crystal; space group; case; functional; remark; result
BiH2S4Y; No. 62; -; ML-r2SCAN+rVV10; -; shear modulus 17.3 GPa
GeSiSn2; No. 129; -; ML-LDA; -; bulk modulus 62 GPa
Sr3(CO3)(SeO3)(OH)2; Pnma; -; ML-r2SCAN+rVV10; -; hole mass 6.6 m_e
amorphous Mo17Lu13B70 (at.%); -; -; ML-r²SCAN; a learned potential made the glass; formation energy -0.28 eV/atom
BaCF2MgO3; No. 176; nitrogen dopant on an oxygen site; ML-r2SCAN with HSE06 band edges; further charges may be stable; transition level above valence band (0/-1) 3.33 eV
Ag2Cl4Pd; No. 61; oxygen dopant on a chlorine site; an ML model of the study of a defect (r2SCAN+rVV10, against HSE06's band edges); further charges may be stable; defect's formation energy in mid-gap, under the growth that favours it 1.67 eV
amorphous SiO2/HfO2 with an oxide layer of 75% Ba and 25% Sn; -; -; ML-r²SCAN; "a learned potential made the glass; this method failed a lab check; the HfO2 is largely crystalline"; threshold shift -1.099 V
C3Ga16Ti3; No. 215; -; ML-PBEsol; -; shear modulus 50 GPa
wurtzite-type BeO (11−20) covered by Tl (0001); -; -; ML-r2SCAN+rVV10 with HSE06 band edges; -; electron barrier 4.36 eV
PbHfO3/SrSn0.5Ti0.5O3 on KTaO3(001); -; -; an ML model of a dielectric-dependent hybrid with spin–orbit coupling; this method failed a lab check; electron barrier from the first layer into the second 1.08 eV
Cd2Hf7O16; No. 148; cadmium diffusion via vacancies, ion charge: 2, path: the easiest; ML-r2SCAN on a learned potential's paths; -; migration barrier 1.27 eV
FeSbO4; Cmmm; -; ML-HSE06; -; electronic permittivity 4.60
AuBa6Ca3N3Rh; No. 156; -; ML-r²SCAN; -; mean linear thermal expansion at 300 K 15.8 ppm/K
Cu2Pd3Te4; Cm; (20-1) surface; ML-r²SCAN; -; adsorption energy of S by r2SCAN 0.19 eV
scheelite-type CaF4Zn; -; -; ML-r2SCAN+rVV10; -; mean lattice thermal conductivity with one isotope of each element at 300 K by the Boltzmann equation in r2SCAN 2.28 W/(m K)
In0.6875Al0.3125As0.6875P0.3125–In0.75Al0.25As heterointerface grown on InP(001); -; -; ML-HSE06 with spin–orbit coupling; this method failed a lab check; electron barrier from the first layer into the second -0.22 eV